We used a machine-learned model to estimate what the named method would give for every value below; these are not calculations or measurements. Some random noise has been added.

Estimated interfacial work of separation (both surfaces relaxed, impurity retained by the one that binds it more strongly) for rock salt-type TiC(110) coated with Cu(001), with 2.5e14 atoms/cm² of Cl at the boundary (remark: not checked against measurements) (ML-predicted r2SCAN): 2.31 J/m2.
If ML-predicted r2SCAN is used for Cu(111) bonded to corundum-type Al2O3(11-20) with 2.8 Cl atoms per square nanometre in between (remark: not checked against measurements), the resulting separation energy per unit area (after relaxation, impurity kept on the side that minimizes the energy) is 0.11 J/m².
Result for Cu(111) on IrO2(101) (rutile structure) with an amount of N equivalent to 0.44 ML between them (remark: not checked against measurements), ML-predicted r2SCAN level, relaxed work of separation (cost per unit area of detaching the film, with the impurity on the more favourable face): about 0.9 J/m².
In this work, the separation energy per unit area (after relaxation, impurity kept on the side that minimizes the energy) for the Sb(0001)/Fe2P-type Pd2Si(11-21) boundary decorated with C at 0.43 monolayer coverage (remark: not checked against measurements) at the ML-predicted r2SCAN level is 0.5 J/m2.
In this work, the relaxed adhesion energy (work per area to split the interface, minimized over which surface keeps the impurity) for Co(0001) on wurtzite-type AlN(10-10) with H at 10.5 atoms per nm² trapped beneath the film (remark: not checked against measurements) at the ML-predicted r2SCAN level is 1.5 J/m².
Q: What is the ML-predicted r2SCAN relaxed work of adhesion for Pd(111)/VB(111) (CrB structure) with 1/3 ML of N between film and substrate (remark: not checked against measurements)? A: 2.2 J/m².
[ML-predicted r2SCAN] The relaxed separation work (lower of the values for leaving the impurity on the film or on the substrate) for Ta2B(101) (CuAl2 structure) coated with Nb(110), with 4.6 atoms of F per square nanometre at the boundary (remark: not checked against measurements) is 1.96 J/m2.
The ML-predicted r2SCAN data give the separation energy per unit area (after relaxation, impurity kept on the side that minimizes the energy) for NiAl(110) in contact with CoSi(001) (FeSi structure) across an interface containing Cl at 7.8 atoms per nm² (remark: not checked against measurements) as 0.3 J/m2.
The entry for Pd(111) deposited over P at a coverage of 0.76 ML on Hf-ended SrHfO3(101) (orthorhombic perovskite structure) (remark: not checked against measurements) records the ML-predicted r2SCAN separation energy per unit area (after relaxation, impurity kept on the side that minimizes the energy) as 0.2 J/m².
For Hf(0001) deposited over 1.1e15 atoms/cm² of Ti on polar orthorhombic hafnia-type ZrO2(210) (remark: not checked against measurements), the relaxed work of separation (impurity left on the energetically preferred surface) at the ML-predicted r2SCAN level of theory is 2.5 J/m².
[ML-predicted r2SCAN] The relaxed interfacial work of separation for the Ta(110)/rock salt-type ZrN(001) boundary decorated with N at a coverage of 0.43 ML (remark: not checked against measurements) is 1.9 J/m².
For the relaxed work of separation (cost per unit area of detaching the film, with the impurity on the more favourable face) of Sn(100) on ZnWO4(010) (wolframite structure) with S at 5.5 atoms per nm² trapped beneath the film (remark: not checked against measurements), ML-predicted r2SCAN yields 0.1 J/m2.
The relaxed work of separation (cost per unit area of detaching the film, with the impurity on the more favourable face) obtained with ML-predicted r2SCAN+rVV10 for tugarinovite-type WO2(111) covered first with 3.6 atoms of H per square nanometre and then with Sb(0001) (remark: this method has passed no lab check, and failed one on pairs that react) is 0.6 J/m2.
In ML-predicted r2SCAN+rVV10, the relaxed separation work (lower of the values for leaving the impurity on the film or on the substrate) associated with TiAl(101)/fluorite-type NiSi2(111) with a sheet density of 5.0e14 S atoms per cm² between film and substrate (remark: this method has passed no lab check, and failed one on pairs that react) is 0.6 J/m².
